Estimates from a network trained on simulations for possibly hypothetical materials (not simulated directly)

ML-r2SCAN gives lanthanum nickel gallium germanide (La3NiGa3Ge2) in P-62m a smallest principal Drude plasma energy ħω_p of 2.60 eV.
ML-r2SCAN gives cerium iridium germanide (CeIrGe) in P2_13 a smallest principal Drude plasma energy ħω_p of 1.57 eV.
ML-r2SCAN predicts that In5Mo3N8 in R-3m has a smallest principal Drude plasma energy ħω_p of 1.57 eV.
ML-r2SCAN gives zirconium niobium silicide (ZrNb2Si) in Cmcm a smallest principal Drude plasma energy ħω_p of 2.72 eV.
ML-r2SCAN predicts that Hf3TiZn4 intermetallic in P4/mmm has a smallest principal Drude plasma energy ħω_p of 1.87 eV.
ML-r2SCAN predicts that Rh3Ga4 intermetallic in I4/mmm has a smallest principal Drude plasma energy ħω_p of 3.81 eV.
ML-r2SCAN gives Ti3Ru2Ag intermetallic in P4/mmm a smallest principal Drude plasma energy ħω_p of 3.07 eV.
ML-r2SCAN gives Ni2Ag3Rh intermetallic in Cmmm a smallest principal Drude plasma energy ħω_p of 4.25 eV.
ML-r2SCAN gives strontium palladium silicide (SrPd2Si2) in P2_1/m a smallest principal Drude plasma energy ħω_p of 3.38 eV.
ML-r2SCAN predicts that PtBiAs in P213 has a smallest principal Drude plasma energy ħω_p of 1.93 eV.
ML-r2SCAN predicts that molybdenum beryllium boride (Mo2Be3B2) in Cmmm has a smallest principal Drude plasma energy ħω_p of 3.67 eV.
ML-r2SCAN predicts that BaCoZn in Cmcm has a smallest principal Drude plasma energy ħω_p of 1.57 eV.
ML-r2SCAN gives Ho3Zn9IrRh intermetallic in Immm a smallest principal Drude plasma energy ħω_p of 2.58 eV.
ML-r2SCAN predicts that calcium iron cobalt germanide (Ca6FeCoGe4) in R-3m has a smallest principal Drude plasma energy ħω_p of 0.81 eV.
ML-r2SCAN gives W6Mo2Tl in Fmmm a smallest principal Drude plasma energy ħω_p of 3.14 eV.
ML-r2SCAN predicts that Pd2Ga2In in C2/m has a smallest principal Drude plasma energy ħω_p of 5.11 eV.